Cd3ZnS4 (space group P-1), (011) surface
functional: ML-r2SCAN
E$_{surf}$: 0.43 J m⁻²